{"compound": "junction between In0.6875Al0.3125As0.3125Sb0.6875 and GaSb grown on InAs(001)", "method": "ML-HSE06 + SOC", "remark": "this method failed a lab check", "valence-band offset (In0.6875Al0.3125As0.3125Sb0.6875 minus GaSb) [eV]": -0.15}
{"compound": "junction between GaP and AlGaN (Al content 87.5%) grown on ZnO(0001)", "method": "ML-HSE06 + SOC", "remark": "this method failed a lab check", "valence-band offset (GaP minus Al0.875Ga0.125N) [eV]": 1.23}
{"compound": "junction between Al0.0625Ga0.9375P0.1875Sb0.8125 and InGaAs (In content 68.75%) grown on GaSb(110)", "method": "ML-HSE06 + SOC", "remark": "this method failed a lab check", "valence-band offset (Al0.0625Ga0.9375P0.1875Sb0.8125 minus In0.6875Ga0.3125As) [eV]": 0.42}
{"compound": "junction between In0.5625Al0.4375As0.3125P0.6875 and In0.6875Al0.3125As0.3125P0.6875 grown on InAs(001)", "method": "ML-HSE06 + SOC", "remark": "this method failed a lab check", "valence-band offset (In0.5625Al0.4375As0.3125P0.6875 minus In0.6875Al0.3125As0.3125P0.6875) [eV]": -0.01}
{"compound": "Hg0.5Cd0.5Te/InSb on InSb(001)", "method": "ML-HSE06 + SOC", "remark": "this method failed a lab check", "valence-band offset (Hg0.5Cd0.5Te minus InSb) [eV]": -0.33}
{"compound": "Zn0.75Cd0.25Te/InAs0.75Sb0.25 on GaSb(001)", "method": "ML-HSE06 + SOC", "remark": "this method failed a lab check", "valence-band offset (Zn0.75Cd0.25Te minus InAs0.75Sb0.25) [eV]": -0.30}
{"compound": "In0.5625Al0.4375As0.875Sb0.125/CdSe on InP(001)", "method": "ML-HSE06 + SOC", "remark": "this method failed a lab check", "valence-band offset (In0.5625Al0.4375As0.875Sb0.125 minus CdSe) [eV]": 0.75}
{"compound": "GaAs0.9375Sb0.0625/In0.75Al0.25P on InP(001)", "method": "ML-HSE06 + SOC", "remark": "this method failed a lab check", "valence-band offset (GaAs0.9375Sb0.0625 minus In0.75Al0.25P) [eV]": 0.71}
{"compound": "junction between SiGe (Ge content 56.25%) and SiGe (Ge content 84.375%) grown on GaAs(001)", "method": "ML-HSE06 + SOC", "remark": "this method failed a lab check", "valence-band offset (Si0.4375Ge0.5625 minus Si0.15625Ge0.84375) [eV]": -0.18}
{"compound": "junction between InAlP (In content 6.25%) and InGaAs (In content 62.5%) grown on InP(001)", "method": "ML-HSE06 + SOC", "remark": "this method failed a lab check", "valence-band offset (In0.0625Al0.9375P minus In0.625Ga0.375As) [eV]": -0.62}
{"compound": "junction between In0.125Ga0.875As0.9375P0.0625 and InPSb (Sb content 37.5%) grown on Zn0.575Cd0.425Se(110)", "method": "ML-HSE06 + SOC", "remark": "this method failed a lab check", "valence-band offset (In0.125Ga0.875As0.9375P0.0625 minus InP0.625Sb0.375) [eV]": -0.40}
{"compound": "Al0.125Ga0.875As/AlAs0.9375P0.0625 on GaP(001)", "method": "ML-HSE06 + SOC", "remark": "this method failed a lab check", "valence-band offset (Al0.125Ga0.875As minus AlAs0.9375P0.0625) [eV]": 0.58}